However they are worded, all statements below give machine-learned estimates of the named method's results, not calculations or measurements. Some random noise has been added.

For a system consisting of the Se_Ge substitutional defect and Pt on a host lattice site side by side in germanium, the estimated HSE06 pairing energy (isolated neutral defects minus neutral pair, positive if bound) is about 1.2 eV.
In the case of N at a site normally held by Ge in the first coordination shell of a single Pt interstitial in SiGe, ordered as zinc blende (the real alloy is random), the neutral binding energy (referenced to the two isolated neutral defects, positive if pairing is favoured) from estimated HSE06 is 1.6 eV.
Based on estimated HSE06, the binding energy of the added interstitial for a single C2V defect in Ge after capturing the Pt interstitial (remark: all defects neutral) is estimated at 4.09 eV.
In estimated HSE06, the trapping energy (energy released when the neutral cluster binds one more neutral interstitial) associated with the F interstitial bound to the Sb3V cluster in silicon is about 2.4 eV.
What does estimated HSE06 give for the pair dissociation energy (energy needed to split the neutral pair into isolated neutral defects) of the nearest-neighbour pair of Zr on a host lattice site and Au substituting for Ge in Ge (Fd-3m)? about 0.84 eV.
Entry for Ge (Fd-3m) containing the Mn interstitial attached to a vacancy with two N on neighbouring lattice sites: estimated HSE06 trapping energy (energy released when the neutral cluster binds one more neutral interstitial) = 2.89 eV.
The estimated HSE06 prediction for the neutral-pair binding energy of a single Ca atom replacing Si directly beside O on the Si sublattice in SiGe, ordered as zinc blende (the real alloy is random) is 2.6 eV.
If you need the total binding energy (fully separated minus clustered, neutral charge states throughout) for a vacancy with one P and two B on neighbouring lattice sites in Si, estimated HSE06 gives 3.22 eV.
In this work, the binding energy (neutral pair relative to its separate neutral parts, positive if bound) for Re at a site normally held by Si directly beside an extra Zr atom between lattice sites in SiGe, ordered as zinc blende (the real alloy is random) at the estimated HSE06 level is about 2.1 eV.
[estimated HSE06] The overall cluster binding energy (all species neutral, positive when more stable than the fully separated parts) for the vacancy-dopant cluster C2Bi2V in silicon is about 4.95 eV.
The entry for an interstitial Zr atom and an extra Pt atom between lattice sites on neighbouring sites in Si (Fd-3m) (remark: all defects neutral) records the estimated HSE06 pairwise binding energy as about 1.3 eV.
Using estimated HSE06, we find that the cumulative binding energy for a monovacancy with three In and one Ga substituted in its first shell in Si (Fd-3m) (remark: all defects neutral) is 6.6 eV.
